Surrogate-model predictions

Crystal & Theory & Remark & Work of separation W_sep [J m⁻²] \\
\hline
Ga(010)/FeB-type TiSi(210) & surrogate r2SCAN+rVV10 & this method has passed no lab check, and failed one on pairs that react & 2 \\